Machine-learning estimates, not calculations

surrogate DFT-HSE06 predicts that Be on Si's site next to In on Si's site in 4H-SiC (P63mc) has an association energy for Fermi energy at the valence band edge (energy released on pairing) of 0.64 eV. ML-estimated DFT-HSE06 predicts that S on N's site next to S on O's site in Si2N2O (Cmc21) (remark: shallow levels aren't counted) has a (1+/1-) thermodynamic transition level above the valence band edge of 4.77 eV. estimated DFT-HSE06 predicts that a chlorine atom occupying an oxygen lattice site next to a bromine atom occupying an oxygen lattice site in alpha-Al$_2$O$_3$ (R-3c) (remark: shallow levels aren't counted) has a (2+/0) thermodynamic transition level below the conduction band edge of 1.16 eV. ML-predicted DFT-r2SCAN predicts that diffusion of the N$_\text{Te}$-V$_\text{Te}$ complex in CdTe (singly positive) has a migration barrier of 1.5 eV. ML-predicted DFT-HSE06 predicts that a substitutional oxygen dopant next to a substitutional arsenic dopant in Si has an association energy for Fermi energy at the conduction band edge (energy released on pairing) of 1.76 eV. ML-DFT-HSE06 predicts that the oxygen self-interstitial next to a boron atom occupying a silicon lattice site in low quartz (SiO$_2$) has an association energy for neutral defects (energy released on pairing) of 1.99 eV. estimated DFT-HSE06 gives an interstitial hydrogen atom next to a tungsten atom occupying a zirconium lattice site in monoclinic ZrO$_2$ an association energy for Fermi energy at the conduction band edge (energy released on pairing) of 0.11 eV. surrogate DFT-HSE06 gives In on B's site next to In on B's site in cubic BAs (F-43m) an association energy for Fermi energy at mid-gap (energy released on pairing) of -0.28 eV. ML-estimated DFT-HSE06 predicts that N on O's site next to Sn on Hf's site in monoclinic HfO2 (P21/c) has an association energy for neutral defects (energy released on pairing) of 0.31 eV. ML-estimated DFT-r2SCAN predicts that migration of the cadmium interstitial in zinc-blende BN (doubly positive) has a migration barrier of 1.64 eV. surrogate DFT-r2SCAN predicts that migration of the iron interstitial in bixbyite In$_2$O$_3$ (net charge 0) has a migration barrier of 0.82 eV. ML-predicted DFT-r2SCAN predicts that migration of the boron interstitial in bixbyite Y$_2$O$_3$ (triply positive) has a migration barrier of 2.02 eV. ML-estimated DFT-r2SCAN gives migration of the tellurium interstitial in tetragonal SrTiO$_3$ (net charge +6) a migration barrier of 2.71 eV. ML-estimated DFT-HSE06 gives an interstitial lithium atom next to a phosphorus atom occupying a silicon lattice site in beta-Si$_3$N$_4$ (remark: shallow levels aren't counted) a (2+/0) thermodynamic transition level below the conduction band edge of 2.95 eV. ML-DFT-r2SCAN predicts that vacancy-mediated Br diffusion on the As sublattice in zinc-blende GaAs (#216) (q = -1) has a migration barrier of 2.7 eV. ML-DFT-HSE06 gives C on O's site next to interstitial Be in rutile GeO2 (P42/mnm) an association energy for (C$_\text{O}$-Be$_\text{i}$)[8+] from C$_\text{O}$[6+] + Be$_\text{i}$[2+] (energy released on pairing) of -2.58 eV. ML-DFT-HSE06 predicts that Ag on Mo's site next to Be on Mo's site in 2H-MoS2 (P63/mmc) has an association energy for (Ag$_\text{Mo}$-Be$_\text{Mo}$)[2-] from Ag$_\text{Mo}$[1-] + Be$_\text{Mo}$[1-] (energy released on pairing) of 0.8 eV. ML-estimated DFT-r2SCAN gives diffusion of the Zr$_\text{Y}$-V$_\text{Y}$ complex in rhombohedral YOF (doubly negative) a migration barrier of 3.14 eV. ML-predicted DFT-HSE06 predicts that an interstitial hydrogen atom next to a gallium atom occupying a phosphorus lattice site in InP (remark: shallow levels aren't counted) has a (2+/1+) thermodynamic transition level above the valence band edge of 0.07 eV. surrogate DFT-HSE06 predicts that a germanium atom occupying a gallium lattice site next to a bromine atom occupying a phosphorus lattice site in GaP (remark: shallow levels aren't counted) has a (1+/1-) thermodynamic transition level above the valence band edge of 2.18 eV. estimated DFT-r2SCAN gives Zr migration by the interstitial mechanism in BeO (P63mc) (wurtzite, charge +4) a migration barrier of 2.79 eV. ML-DFT-HSE06 gives In on La's site next to interstitial Li in hexagonal La2O3 (P-3m1) (remark: shallow levels aren't counted) a (1+/1-) thermodynamic transition level below the conduction band edge of 0.79 eV. estimated DFT-HSE06 gives Be on W's site next to Mg on W's site in 2H-WSe2 (P63/mmc) an association energy for (Be$_\text{W}$-Mg$_\text{W}$)[2-] from Be$_\text{W}$[1-] + Mg$_\text{W}$[1-] (energy released on pairing) of 0.77 eV. ML-estimated DFT-HSE06 predicts that Pt migration by the interstitial mechanism in MgO (Fm-3m) (rock-salt, charge +2) has a migration barrier of 1.26 eV. estimated DFT-HSE06 gives an interstitial lithium atom next to an interstitial fluorine atom in Ge an association energy for (F$_\text{i}$-Li$_\text{i}$)[0] from F$_\text{i}$[1-] + Li$_\text{i}$[1+] (energy released on pairing) of 0.55 eV. ML-predicted DFT-HSE06 predicts that Y on Ga's site next to interstitial N in wurtzite GaN (P63mc) has an association energy for (Y$_\text{Ga}$-N$_\text{i}$)[1+] from Y$_\text{Ga}$[0] + N$_\text{i}$[1+] (energy released on pairing) of 0.03 eV. ML-DFT-HSE06 predicts that an interstitial hydrogen atom next to a phosphorus atom occupying an arsenic lattice site in AlAs (remark: shallow levels aren't counted) has a (1+/1-) thermodynamic transition level above the valence band edge of 1.08 eV. estimated DFT-r2SCAN gives P migration by the vacancy mechanism in ZrN (Fm-3m) (rock-salt, on Zr's site, paired with a vacancy of Zr) a migration barrier of 2.73 eV. surrogate DFT-HSE06 predicts that Re on Zn's site next to Sn on Zn's site in wurtzite ZnO (P63mc) (remark: shallow levels aren't counted) has a (3+/2+) thermodynamic transition level above the valence band edge of 1.68 eV. ML-estimated DFT-HSE06 predicts that Mg on Al's site next to Mn on Al's site in wurtzite AlN (P63mc) (remark: shallow levels aren't counted) has a (0/1-) thermodynamic transition level above the valence band edge of 1.84 eV. ML-DFT-HSE06 predicts that P on Zn's site next to Sb on In's site in InGaZnO4 (P2/m) (an ordered alloy) has an association energy for neutral defects (energy released on pairing) of -0.35 eV. ML-predicted DFT-HSE06 gives an yttrium atom occupying a gallium lattice site next to a phosphorus atom occupying an indium lattice site in CuAu-I ordered In$_{0.5}$Ga$_{0.5}$As (P-4m2) (chemically ordered alloy) an association energy for (P$_\text{In}$-Y$_\text{Ga}$)[1+] from P$_\text{In}$[1+] + Y$_\text{Ga}$[0] (energy released on pairing) of 0.36 eV.